Estimates for ideal, clean interfaces

Cmcm Y3Ge4(001) on I-42d CdSiAs2(110) | estimated r²SCAN+rVV10 (remark: this method failed a lab check: work of separation) | work of separation W$_{sep}$: 1.51 J m-2
cubic HoTl(110) grown on cubic LaCd(110) | estimated r²SCAN+rVV10 | work of separation W$_{sep}$: 2.03 J m-2